Machine-learning estimates, not calculations

film of I4₁/amd Mo₂N(001) on Im-3m Mo(100) / surrogate r²SCAN+rVV10 / work of separation: 4.4 J/m²
film of Fm-3m Au(100) on I4/mmm Ba₂PbO₄(001) / surrogate r²SCAN+rVV10 (remark: this method failed a lab check: work of separation) / work of separation: 0.9 J/m²